Surrogate-model predictions

When Mo(110) on Al-terminated 211 MAX-structured V2AlC(0001) is calculated with estimated r²SCAN+rVV10 (remark: this method has passed no lab check, and failed one on pairs that react), the work of separation is 4.54 J/m².
When P63/mcm Zr5Al3C(0001) on R-3m NaInSe2(01-12) is calculated with estimated r²SCAN+rVV10 (remark: this method failed a lab check: work of separation), the work of separation is 2.25 J/m².
We ran estimated r²SCAN+rVV10 on bcc Ta(100) covered by orthorhombic TiGe2(111) and found that its work of separation is 4.05 J/m².
We ran estimated r²SCAN+rVV10 on cubic Fe(110) covered by orthorhombic Pt3Ge2(101) and found that its work of separation is 3.22 J/m².
When trigonal ThCu2P2(10-11) covered by hexagonal Ru(10-11) is calculated with estimated r²SCAN+rVV10 (remark: this method failed a lab check: work of separation), the work of separation is 3.08 J/m².
We ran estimated r²SCAN+rVV10 on hexagonal TaB2(10-12) covered by NaTl-type LiGa(111) and found that its work of separation is 2.28 J/m².
When cubic NdB6(111) covered by cubic VH2(111) is calculated with estimated r²SCAN+rVV10, the work of separation is 2.2 J/m².
When Fm-3m Co(111) on R-3 ZnPdF6(0001) is calculated with estimated r²SCAN+rVV10 (remark: this method failed a lab check: work of separation), the work of separation is 2.56 J/m².